Estimates, from a fitted model

Each compound, then its ML-estimated band gap [electron volts]
FePSe is 0.29
Tb₀.₀₃Ce₀.₉₇ErS₃ is 1.32
LiLu₀.₄Sb₂.₆BaSe₆ is 1.16
Fe₂Sb₃IO₆ is 1.95
Mo₀.₉₅V₀.₀₅Se₂ (P6₃/mmc, #194) is 1.41
Li₀.₁Zn₀.₉Ge₀.₆₈Ga₁.₃₂N₃ is 3.11
Ag₃SBr₀.₁₉I₀.₈₁ is 1.04
ZnW0.2Te0.8O4 is 3.51
InGa₀.₉₄Al₀.₀₆Sb₂ is 0.42
Al₃WO₇ is 2.97
Ba4BeSe5 is 2.97
Sn₀.₉₉Ge₀.₀₁S₂ is 2.21
Tb₃Ga₅S₁₂ is 2.61
CP₃N₂F₁₃ is 8.21
PbYb₂Si₃O₁₀ is 3.90
Ni₀.₇₅Zn₀.₂₅O is 3.58
Ga2P is 1.10
GaAgSnS₄ is 2.35
GaBi₀.₀₈As₀.₉₂ is 0.93
FeV(TeO4)2 is 2.09
GePdS₄ (C2/m, #12) is 1.59
ZrCa₃CoS₆ is 1.45
HHoSe₀.₉₂Tl₀.₀₈ is 1.86
BaSb₄Ti₄Se₁₅ is 0.70
K₃Mo₁₂PO₄₀ is 2.29
Sn₀.₉Ge₀.₁Se is 0.84
Cs₂AgGeS₄ is 2.62
SrSbHO₄ is 3.96
CsAgC₂N₂ is 4.38
I4/mmm Gd2CuS1.6O2.4 is 1.34
Y₀.₁₅Al₀.₈₅As is 1.74
RbEr2S7F is 2.41